crystal; theory; remark; ideal work of separation with unrelaxed surfaces [J/m2]
crystalline Zn on an amorphous Al2O3 substrate; ML-DFT-r2SCAN; a learned potential made the glass; 0.62